Estimates, from a fitted model

For each compound: ML-estimated formation enthalpy [eV/atom]; ML-estimated Debye temperature θ_D [K]; ML-estimated volume per atom [Å³ per atom]
Er3P7 [Cmmm] -1.05 352 19.5
PrCl3F12 -1.52 177 16.4
Bi0.28Sb0.72SI -0.35 146 30
Nb2GaI13 -0.51 112 40
Ba2NiSeO6 -2.08 351 13.8
GdCo0.92Cd0.08O2.968 -2.58 443 10.8
CsRb2 -0.04 48.9 98
Li0.91In1.09 [Fd-3m] -0.27 236 20